Machine-learning estimates, not calculations

ML-predicted HSE06 predicts that a nearest-neighbor pair of tin in place of one hafnium atom and sodium on the hafnium site in monoclinic HfO2 has a complex binding energy with E_F at mid-gap of 0.18 eV.
estimated HSE06 gives P in place of one Si atom paired with a Be atom at an interstitial site in 4H-SiC an equilibrium binding energy at the conduction band's bottom of 0.29 eV.